ML-DFT (r2SCAN) gives Ba8 Ca8 Ir9 Nb15 Ni3 Ta5 (Pmm2) an energy of formation of -0.24 eV per atom. ML-r²SCAN+rVV10 gives amorphous Si75Y9Ba8B8 oxynitride with 50% N (remark: a learned potential made the glass) a Young's modulus of 118 GPa. ML-r²SCAN+rVV10 gives amorphous Ga₃₆P₆₄ (remark: a learned potential made the glass) a Young's modulus of 73 GPa. ML-B3LYP predicts that O7 Y4 Zr1 (C2/m) (remark: without LO-TO splitting) has a top optical phonon of 614 cm⁻¹. ML-DFT (r2SCAN) gives Fe₇₆Ta₃W₃B₁₈ glass (remark: a learned potential made the glass; the modulus is about 15% above a fully relaxed glass's) a Young's modulus of 172 GPa. ML-r²SCAN+rVV10 gives amorphous (Nb₂O₅)₀.₂₈₂(Al₂O₃)₀.₂₄₄(TiO₂)₀.₄₇₃ (remark: a learned potential made the glass) a Young's modulus of 107 GPa. ML-r²SCAN+rVV10 gives ordered CdSe₀.₅S₀.₅ (R3m) (remark: without LO-TO splitting) a top optical phonon of 269 cm⁻¹. ML-r²SCAN+rVV10 gives Fe8 O18 Ti3 (C2/m) an estimated band gap of 1.36 eV. ML-hybrid DFT (HSE06) predicts that interstitial Zr in Tl2ZrTe3 (P21/m) (remark: further charges may be stable) has a transition level above valence band (+1/0) of 0.36 eV. ML-DFT (r2SCAN) predicts that amorphous Si₀.₈₁B₀.₁₉O₀.₇₂₆N₀.₇₈₆ (remark: a learned potential made the glass) has a static dielectric constant of 5.79. ML-HSE06 with spin–orbit coupling predicts that Ga₀.₄₃₇₅In₀.₅₆₂₅As/Ga₀.₈₇₅In₀.₁₂₅As grown on In₀.₁₂₅Ga₀.₈₇₅As(001) (remark: this method failed a lab check) has a hole barrier from the first layer into the second of 0.14 eV. ML-DFT (r2SCAN) gives the C2 Mn1 O5(1 1 0) surface (Cmcm) an ionization potential of 5.97 eV. ML-r²SCAN+rVV10 gives bilayer CoP2O3I2 (remark: this method failed a lab check) a work of separation of 0.210 J/m². ML-DFT (r2SCAN) gives the Ga24 Ge5 O48 Ti1(1 0 1) surface (P2/m) an ionization potential of 8.14 eV. ML-r²SCAN+rVV10 predicts that P42/mnm MgF2(101) on Pnma SrV2O6(001) (remark: this method failed a lab check) has a work of separation of 0.85 J/m². ML-r²SCAN+rVV10 predicts that P63/mmc Er(0001) on P-42m AgIn5Se8(001) (remark: this method failed a lab check) has a work of separation of 2.90 J/m².